Estimates, from a fitted model

Columns: ML-estimated melting point [K]; ML-estimated formation enthalpy [eV atom⁻¹]
Ba2ScGaS5 = 1600, -2.0
CaBi = 1300, -0.9
Rb₃Pr₂Br₉ = 920, -2.2
SbIr = 1800, -0.33
Gd₃H₄C₆O₄ = 1200, -1.4
TaNi = 1800, -0.26
Er26Ga9Rh8 = 1300, -0.72
BaGa6 = 860, -0.32
YbMg = 960, -0.14
K₂CdSnS₄ = 1100, -1.0
Cu₃S₄Sc = 1200, -0.9
Rb₂LaCl₅ = 950, -2.5
CsSi2 (Imma) = 1000, -0.16
Br2CsK = 910, -2.1
ClO2 = 220, 0.02
CrNiSe = 1300, -0.42
Mn(SO₃)₂ = 770, -1.6
La4Sc2HgS10 = 1700, -2.1
Yb₂S₃O₁₂ = 1100, -2.3
ErFeSe2Cl8 = 590, -1.3
Eu₂Cu₃H₂Cl₈ = 650, -1.5
selenium tetrafluoride = 250, -1.7
BaRhSi3 = 1500, -0.59
Cs₈Zn₃HgBr₁₆ = 710, -1.7